Surrogate-model predictions

Task: estimate the estimated r2SCAN+rVV10 result for TiSi2(111) (Fddd)/TiB(001) (Pnma).
Answer: work of interfacial separation 3.42 J/m²

Task: estimate the estimated r2SCAN+rVV10 result for LaRh2(110) (Fd-3m)/ZnS(110) (F-43m) (remark: this method failed a lab check: work of separation).
Answer: work of interfacial separation 1.75 J/m²

Task: estimate the estimated r2SCAN+rVV10 result for Ti3SiC2(10-12) (P63/mmc)/Zr(10-11) (P63/mmc).
Answer: work of interfacial separation 3.96 J/m²

Q: What does estimated r2SCAN+rVV10 give for Pb(111) (Fm-3m)/RuAs2(010) (Pnnm) (remark: this method failed a lab check: work of separation)?
A: The work of interfacial separation is 1.25 J/m².